Surrogate-model predictions

| Compound | Method | Remark | Result |
|---|---|---|---|
| AlNbO4(110) on top of RbH(110) | ML-predicted r2SCAN+rVV10 | - | work of separation (WoS) 1.2 J/m^2 |
| Pm-3m ScAl3(111) on P63mc MoN(11-20) | ML-predicted r2SCAN+rVV10 | - | work of separation (WoS) 3.56 J/m^2 |
| TiN(100) on top of VNi3(001) | ML-predicted r2SCAN+rVV10 | - | work of separation (WoS) 3.16 J/m^2 |
| Ru(0001)–TaN-ended Ta2N(−12−11) interface | ML-predicted r2SCAN+rVV10 | this method has passed no lab check, and failed one on pairs that react | interfacial cleavage energy 5.04 J/m^2 |
| WC(10-11) on top of MoB2(10-14) | ML-predicted r2SCAN+rVV10 | - | work of separation (WoS) 4.97 J/m^2 |
| ScTaO4(110) on top of MgNb2O6(110) | ML-predicted r2SCAN+rVV10 | - | work of separation (WoS) 1.4 J/m^2 |
| DyH2(111) on top of HfIr3(111) | ML-predicted r2SCAN+rVV10 | - | work of separation (WoS) 3.02 J/m^2 |
| Cu3Au(111) on top of LaZn(110) | ML-predicted r2SCAN+rVV10 | - | work of separation (WoS) 2.51 J/m^2 |
| HfSe2(0001) on top of ZnF2(100) | ML-predicted r2SCAN+rVV10 | - | work of separation (WoS) 0.24 J/m^2 |
| TiSi2(010) [Fddd] on top of Ni2B(110) | ML-predicted r2SCAN+rVV10 | - | work of separation (WoS) 4.33 J/m^2 |
| AuZn(100) on top of VB(010) | ML-predicted r2SCAN+rVV10 | - | work of separation (WoS) 3.46 J/m^2 |
| KMgH3(110) on top of Sb2S3(100) | ML-predicted r2SCAN+rVV10 | - | work of separation (WoS) 0.45 J/m^2 |
| LiZn(111) on top of PbSe(100) | ML-predicted r2SCAN+rVV10 | this method failed a lab check: work of separation | work of separation (WoS) 0.95 J/m^2 |
| I41/a SrZnF4(001) on Pm-3m Mg3NF3(100) | ML-predicted r2SCAN+rVV10 | - | work of separation (WoS) 0.89 J/m^2 |
| TiO2(101) [I41/amd] on top of MgMoN2(0001) | ML-predicted r2SCAN+rVV10 | - | work of separation (WoS) 2.14 J/m^2 |
| Pm-3m RuAl(110) on I-42d AgAlTe2(101) | ML-predicted r2SCAN+rVV10 | this method failed a lab check: work of separation | work of separation (WoS) 1.69 J/m^2 |